Machine-learning estimates (not first-principles results)

[ML-r2SCAN+rVV10] Ag2CdHfSe4 (I-42m), (102) surface: surface formation energy = 0.46 J/m2
[ML-r2SCAN] glassy Ge-Se-Y (31 at.% Se and 21 at.% Y, balance Ge) (remark: a learned potential made the glass): static dielectric constant ε0 = 22.2
[ML-r2SCAN+rVV10] amorphous As20Se45Te14S21 (remark: a learned potential made the glass): mass per unit volume = 4.19 g/cm3
[ML-r2SCAN with HSE06 band edges] NbO4Y (I4_1/a, No. 88), Zr(Y) (remark: further charges may be stable): (+/0) defect level above the top of the valence band = 4.43 eV
[an ML model of a dielectric-dependent hybrid with spin–orbit coupling] interface of β-Al0.75In0.5Ga0.75O3 with β-AlGa0.75In0.25O3 on a (010) β-Ga2O3 substrate (remark: this method failed a lab check): Ev(β-Al0.75In0.5Ga0.75O3) - Ev(β-AlIn0.25Ga0.75O3) = 0.12 eV
[ML-r2SCAN+rVV10 with HSE06 band edges] SrN2O6(100) [Pa-3]/Nb2O5(100) [C2/c] junction: Ev(SrN2O6) - Ev(Nb2O5) = -0.63 eV
[ML-r2SCAN+rVV10 with HSE06 band edges] Im-3m Ta(100) on I-4 Cu2ZnGeTe4(001) (remark: this method failed a lab check): electron injection barrier = 0.12 eV
[ML-r2SCAN] Mn5Ir6Ge (Immm), neutral Ir vacancy, Ir-rich: E_form = 1.72 eV
[ML-r2SCAN] Ge (Fd-3m, No. 227), Ga(Ge) (remark: further charges may be stable): (0/-) defect level above the top of the valence band = 0.04 eV
[ML-r2SCAN+rVV10] C13H12Br2N4OZn (P-1): electron band mass = 6.8 m_e
[ML-RPBE] CaO6P2 (2 0 -1) surface (C2/m, No. 12): energy of hydrogen adsorption with the revised Perdew–Burke–Ernzerhof (RPBE) functional = 1.63 eV
[ML-r2SCAN on a learned potential's paths] K2O4U (I4/mmm, No. 139), O vacancy (V(O)) diffusion, ion charge: -2, path: the easiest: migration energy barrier = 0.62 eV